| Crystal | Symmetry | Case | Functional | Remark | Formation energy with Fermi level in mid gap [eV] |
|---|---|---|---|---|---|
| trigonal CrRbS2 | P3m1, no. 156 | point defect F_S, at the allowed chemical potentials that minimize its formation energy | ML-r2SCAN with HSE06 band edges | further charges may be stable | 1.08 |